Estimates for ideal, clean interfaces

formula & theory & remark & work of separation [J/m²] \\
\hline
P6$_{2}$22 NbSi$_{2}$(10$\bar{1}$1) on top of P4$_{1}$2$_{1}$2 TeO$_{2}$(100) & ML-predicted r2SCAN+rVV10 & this method failed a lab check: work of separation & 2.1 \\
P6$_{3}$/mcm Ti$_{5}$Si$_{3}$(10$\bar{1}$1) on top of R$\bar{3}$m NaInS$_{2}$(10$\bar{1}$4) & ML-predicted r2SCAN+rVV10 & this method failed a lab check: work of separation & 2.2 \\
I$\bar{4}$2m NiSi$_{3}$P$_{4}$(102) on top of F$\bar{4}$3m ScNiSb(110) & ML-predicted r2SCAN+rVV10 & - & 1.7 \\
Cmcm ZrSi(010) on I4/m Nb5Te4(110) & ML-predicted r2SCAN+rVV10 & - & 1.3 \\